# Values estimated by a neural network for real and hypothetical materials

Compound & Symmetry & Theory & K_0 [GPa] \\
\hline
monoclinic Ni2Ba5O2 & C2/m, #12 & ML-r²SCAN+rVV10 & 22 \\
monoclinic Ni2Zn3Ta5Li3Ge5 & C2, #5 & ML-r²SCAN+rVV10 & 151 \\